Output of a DFT surrogate for known or invented materials (not first-principles results).

Q: What does ML-r2SCAN+D3 give for amorphous As45Te33Se22 (remark: a learned potential made the glass)?
A: The predicted bandgap energy with band tails omitted is 1.21 eV.

Task: estimate the ML-hybrid DFT (HSE06) result for melt-quenched amorphous Al0.44Ta0.24La0.22Si0.1O1.79 (remark: a learned potential made the glass).
Answer: predicted E_g (with band tails) 5.28 eV

Q: What does ML-hybrid DFT (HSE06) give for Sb incorporated on the Ge sublattice (SbGe) in calcium orthogermanate (Ca2GeO4) (space group P21/c) (remark: further charges may be stable)?
A: The transition level ε(-1/0) measured from the VBM is 3.79 eV.

Task: estimate the ML-r2SCAN+rVV10 result for the (10-14) surface of Li5Si2 (space group R-3m).
Answer: electron work function 2.95 eV